| Compound | Symmetry | Case | Method | Remark | Result |
|---|---|---|---|---|---|
| R-3m NaN3(01-12) on Fd-3m Ge(111), fit 3 | - | - | ML-r²SCAN+rVV10 with HSE06 band edges | - | valence band offset Ev(film) − Ev(substrate) -3.1 eV |
| CuCaNi4Si2 | P-6m2 | - | ML-r²SCAN | - | plasma energy 5.5 eV |
| crystalline V3Mo/a-HfSiO4 interface | - | - | ML-r²SCAN | a learned potential made the glass; this method failed a lab check | metal gate effective work function 4.1 eV |
| Ca3TiZr2N6 | Fddd | (010)-oriented surface, from the bulk band edges | ML-HSE06 | - | ionization energy 3.7 eV |
| molybdenum diphosphide | Fddd | - | ML-r²SCAN | - | enthalpy of formation -0.5 eV atom⁻¹ |
| amorphous B2O3 on monolayer MoS2 | - | - | ML-r²SCAN with hybrid band edges | a learned potential made the glass; this method failed a lab check | conduction band offset Ec(insulator) − Ec(semiconductor) 3.8 eV |
| P6/mmm NbAu2(10-10) on I4/mmm BaO2(001) | - | - | ML-r²SCAN+rVV10 with HSE06 band edges | this method failed a lab check | Schottky barrier Φn 2.1 eV |
| GaMo4Se8 | I23 | neutral Vac_Mo, Mo-rich | ML-r²SCAN | - | formation energy 2.3 eV |
| CaMo2O4 | P-1 | temperature: 300 | ML-r²SCAN | - | direction-averaged phonon thermal conductivity of the isotopically pure crystal at room temperature from the Boltzmann transport equation with r2SCAN 17 W m-1 K-1 |
| Sr2Pd3O3Se2 | Pbam | (010) surface, from the bulk band edges | ML-HSE06 | - | ionization energy 4.9 eV |
| AgZnScSe3 | Cm | interstitial Li | an ML model of the study of a defect (r²SCAN+rVV10, against HSE06's band edges) | further charges may be stable | defect formation energy at mid-gap under the most favorable growth conditions 0.9 eV |
| ThGa | P4/nmm | (001) surface | ML-PBEsol | - | workfunction 3.2 eV |